Surrogate-model predictions

R-3m NaScO2(10-14) on C2/m MgV2O6(001) by surrogate r²SCAN+rVV10 => ideal work of separation (W_sep) 1.05 J/m2
ZnSnF6(01-12) on top of GdScO3(110) by surrogate r²SCAN+rVV10 => ideal work of separation (W_sep) 1.16 J/m2
NbTe4(110) on top of Sc2O2S(0001) by surrogate r²SCAN+rVV10 (remark: this method failed a lab check: work of separation) => ideal work of separation (W_sep) 0.21 J/m2
TiAl3(112) on top of TiN(100) by surrogate r²SCAN+rVV10 => ideal work of separation (W_sep) 1.59 J/m2